Estimates for ideal, clean interfaces

| Compound | Functional | Remark | Work of separation [J/m²] |
|---|---|---|---|
| hexagonal SrPd5 (11-21) on hexagonal zinc (0001) | ML-r2SCAN+rVV10 | - | 2.9 |
| hexagonal close-packed lutetium (10-10) on orthorhombic TcP3 (100) | ML-r2SCAN+rVV10 | this method failed a lab check: work of separation | 3.4 |
| cubic potassium bromide (100) on tetragonal barium peroxide (001) | ML-r2SCAN+rVV10 | - | 0.3 |
| tetragonal V3B2 (100) on zircon-type tantalum borate (110) | ML-r2SCAN+rVV10 | this method failed a lab check: work of separation | 2 |
| hexagonal zirconium diboride (10-11) on cubic zinc telluride (100) | ML-r2SCAN+rVV10 | this method failed a lab check: work of separation | 1.3 |
| hexagonal close-packed osmium (0001) on trigonal silica (10-10) | ML-r2SCAN+rVV10 | this method failed a lab check: work of separation | 2.8 |
| P63/mmc Ti2GaN(0001) on Im-3m Nb(111) | ML-r2SCAN+rVV10 | - | 4 |
| gold (001)–MnP-structured nickel monosilicide (111) interface | ML-r2SCAN+rVV10 | this method has passed no lab check, and failed one on pairs that react | 2.6 |
| hexagonal aluminum diboride (10-12) on tetragonal Cu2CdSiTe4 (110) | ML-r2SCAN+rVV10 | this method failed a lab check: work of separation | 1.1 |
| Ir(001) on Nb2O5(111) (B-type pentoxide structure) | ML-r2SCAN+rVV10 | this method failed a lab check: a work of adhesion's change between two substrates | 1.5 |
| orthorhombic barium carbonate (101) on rhombohedral sodium azide (01-12) | ML-r2SCAN+rVV10 | - | 0.4 |
| AgMg (110)–scheelite-structured hafnium germanate (001) interface | ML-r2SCAN+rVV10 | this method failed a lab check: a work of adhesion's change between two substrates | 1.5 |